However they are worded, all statements below give machine-learned estimates of the named method's results, not calculations or measurements. Some random noise has been added.

The ML-DFT-HSE06 result for the capture energy (drop in energy on adding one neutral interstitial to the neutral cluster) of silicon containing interstitial S attached to a cluster of one Mg substituted next to a vacancy is 4.0 eV.
The table lists the ML-r2SCAN+rVV10 relaxed separation energy per unit area for Nb(110) in contact with Nb2O5(111) (B-type pentoxide type) across an interface containing 6.9 N atoms per square nanometre (remark: this method failed a lab check: a work of adhesion's change between two substrates) as 1.66 J/m^2.
We report the ML-DFT-HSE06 complex binding energy (neutral defects, positive = bound) for Nb in an interstitial position neighboring Cr in an interstitial position in Si (elemental silicon) as 0.71 eV.
Using ML-DFT-r2SCAN, we find that the segregation energy (final minus initial energy as the dopant leaves the semiconductor interior for the best interface site) for an extra O atom between lattice sites at the Si(111) face beneath a layer of Yb (fcc) (remark: an idealized interface) is -1.9 eV.
At the ML-DFT-HSE06 level, the E_bind for neutral pair from neutral constituents (energy released on pairing) for Sr(Ca)–Moᵢ in cubic CaF₂ is 0.9 eV.
The ML-r2SCAN+rVV10 value of the work of separation after relaxation for ZrO2(101) (tetragonal zirconia structure) covered first with 6.6 atoms of N per square nanometre and then with Ir(111) (remark: this method failed a lab check: a work of adhesion's change between two substrates) is about 1.03 J/m^2.
System: the Zr interstitial at the SiGe(110) face beneath a layer of PtSi (MnP type) (remark: an idealized interface); functional: ML-DFT-r2SCAN; bulk-to-interface segregation energy: -2.6 eV.
Checked the ML-DFT-HSE06 binding energy (> 0 is attractive) for neutral pair from neutral constituents for Cr on Si's site next to F on Si's site in diamond cubic Si (Fd-3m) and got 2.6 eV.
In ML-DFT-HSE06, the binding energy for neutral defects (positive if bound) associated with Nb replacing W paired with a W vacancy in 2H-WSe2 is about 0.1 eV.
The ML-DFT-r2SCAN data give the segregation energy (energy change on moving the dopant from inside the semiconductor to its most stable interface site) for As occupying one Ge site at the buried interface of CoSi2-covered Ge(110) (remark: an idealized interface) as -0.6 eV.
The predicted complex binding energy for neutral defects (positive if bound) for a pair made of an interstitial vanadium atom and substitutional copper in Si-I, using ML-DFT-HSE06, is about 2.7 eV.
The predicted neutral-interstitial binding energy for the complex formed when the Ti interstitial joins a monovacancy with two Sb substituted in its first shell in diamond-cubic Ge (Fd-3m), using ML-DFT-HSE06, is about 2.3 eV.
ML-DFT-r2SCAN predicts the segregation energy (minimum dopant energy over interface sites minus its energy within the semiconductor) for an interface between amorphous La0.6Sc0.4O1.5 and SiGe(100) containing an interstitial H atom (remark: an idealized interface; a learned potential made the glass) to be -0.1 eV.
For the impurity-modified work of separation of a film of CoAl(110) on ZrSi(111) (FeB type) with B impurities at 9.0e14 cm⁻² at the interface (remark: not checked against measurements), ML-DFT-r2SCAN yields 3.5 J/m^2.
